Ba₅Se₄S in Immm; ML-r2SCAN with spin–orbit coupling; conduction spin splitting 0 meV